Approximate values from a learned model for possibly hypothetical materials (not first-principles results).

Formula & Symmetry & Case & Theory & ΔE$_{f}$ [eV] \\
\hline
In4Sn4PdRu3Rh4 & R3 & neutral Pd vacancy, Pd-rich & ML-r2SCAN meta-GGA & 0.79 \\